## GaTa3(PO4)6 (space group #28)
ML-r²SCAN results
cohesive energy: 6.03 eV/atom

## Ta3CuSi14Mo3Ru (space group #187)
ML-r²SCAN results
cohesive energy: 5.62 eV/atom